Crystal	Symmetry	Functional	Incompressibility [GPa]
NdAu2In	Fm-3m	ML-DFT-r2SCAN	93